Crystal; Symmetry; Theory; Static k value
Ba2NiH6Se3O3; P-1; ML-r²SCAN+U and HSE06; 10.4
Na5NiO4; Pbca; ML-r²SCAN+U and HSE06; 7.3
Sr6Al2BiAs5; P-1; ML-r²SCAN and r²SCAN+rVV10; 15.3
In2TiS5; P-1; ML-r²SCAN and PBEsol+U; 37.1
RaTeO4; Pbcn; ML-r²SCAN, with HSE06's ε∞; 9.9
Sr3Ge4P6; P21/m; ML-r²SCAN and r²SCAN+rVV10; 16.1
Ba2MnMoO6; Fm-3m; ML-r²SCAN+U and HSE06; 38.4
La3SmAl4O12; Pm; ML-r²SCAN+U, with HSE06's ε∞; 22.8
La3WO7; C2221; ML-r²SCAN+U and HSE06; 31.7
Cu2Ni5O8; P4/mnc; ML-r²SCAN+U and HSE06; 9.9
Ca3SrSi2O8; P21/c; ML-r²SCAN; 13.9
KTi3O(PO4)(P2O7)2; Cm; ML-r²SCAN; 11.8